Estimated by a model fitted to DFT

baddeleyite-type hafnium dioxide, Mn$_{i}$–Sc$_{Hf}$ by ML-predicted DFT-HSE06 => binding energy (positive if they attract) (Sc_Hf(-1) + Mn_i(0) → Sc_Hf–Mn_i(-1)) 0.24 eV